A fitted model's guesses.

Within ML-r2SCAN meta-GGA, Na3Zr2Cd4Ga2Ag3Se14 (Amm2) is found to have a longitudinal d_max of 9.0 pC/N.
Within ML-r2SCAN meta-GGA, Mg2Ta9Zn4Ag5 (C2/m) is found to have a lowest Drude plasma frequency of 2.25 eV.